# Machine-learning estimates for known or invented materials (not calculations)

At the ML-r2SCAN+rVV10 with HSE06 band edges level, cation-ordered rock-salt lithium orthoniobate (110) on a rhombohedral NaInSe$_2$(01$\bar{1}$2) substrate shows a valence band offset of Li$_3$NbO$_4$ with respect to NaInSe$_2$ of -1.26 eV.